Within ML-RPBE, a (100) slab of RhAl (Pm-3m) is found to have a CO adsorption energy (RPBE) of -1.37 eV.